Machine-learning estimates, not calculations

* wurtzite AlN, single Mg atom replacing Al with Sr on the Al sublattice as its nearest neighbour: ML-estimated HSE06 (remark: shallow levels aren't counted) transition level above valence band (-1/-2) 2.03 eV
* θ-Al2O3, Li_Al-Ti_Al complex: ML-estimated HSE06 (remark: shallow levels aren't counted) thermodynamic charge transition level (-1/-2) from the valence band 4.88 eV
* wurtzite GaN, first-neighbour pair formed by Ta occupying one Ga site and the F_N substitutional defect: ML-HSE06 (remark: shallow levels aren't counted) transition level above valence band (+2/+1) 2.43 eV
* crystalline InGaZnO4, with Ga and Zn ordered in rows, interstitial Cr as a nearest neighbour of substitutional B on the Zn site: ML-estimated HSE06 (remark: shallow levels aren't counted) (+2/+1) level measured from the valence band maximum 2.33 eV
* zinc-blende BAs, W in place of one B atom beside Te in place of one As atom: surrogate HSE06 (remark: shallow levels aren't counted) transition level above valence band (+1/0) 1.53 eV
* silicon, 1NN complex of Cl at an interstitial site with an extra C atom between lattice sites: estimated HSE06 (remark: shallow levels aren't counted) ε(0/-1) above the valence band maximum 0.99 eV
* rutile (TiO2), As_Ti substitution paired with Ga at a Ti site: ML-predicted HSE06 (remark: shallow levels aren't counted) +2/+1 charge-state transition energy above the VBM 0.28 eV
* 4H-SiC, As_C-Mg_Si pair: surrogate HSE06 (remark: shallow levels aren't counted) transition level above valence band (0/-1) 0.88 eV
* cubic diamond (C), O in place of one C atom next to interstitial Na: ML-HSE06 (remark: shallow levels aren't counted) transition level above valence band (+1/0) 2.29 eV
* bixbyite In2O3, silicon on the indium site beside beryllium on the indium site: ML-HSE06 (remark: shallow levels aren't counted) +1/0 thermodynamic level (from VBM) 1.22 eV
* α-quartz GeO2, F_O-Ta_Ge complex: ML-predicted HSE06 (remark: shallow levels aren't counted) ε(+2/0) − E_V 3.25 eV
* tetragonal SrTiO3, nearest-neighbor pair of Ta in place of one Ti atom and a N_O substitution: surrogate HSE06 (remark: shallow levels aren't counted) thermodynamic charge transition level (+6/+5) from the valence band 1.09 eV